Estimated by a model fitted to DFT

We ran ML-r2SCAN+rVV10 on Fm-3m ZrN(100) on P-1 HfZrO4(001) [baddeleyite (001)] (remark: this method failed a lab check: work of separation) and found that its work of interfacial separation is 2.05 J/m².
We ran ML-r2SCAN+rVV10 on Pm-3m TiIr3(100) grown on Pnma Sb2Se3(100) (remark: this method failed a lab check: work of separation) and found that its work of interfacial separation is 2.66 J/m².
We ran ML-r2SCAN+rVV10 on Pnma Pd3B(001) grown on Fd-3m La2Hf2O7(110) (remark: this method failed a lab check: work of separation) and found that its work of interfacial separation is 1.11 J/m².
We ran ML-r2SCAN+rVV10 on P63/mmc CuS(0001) grown on Fm-3m TaN(100) and found that its work of interfacial separation is 2.22 J/m².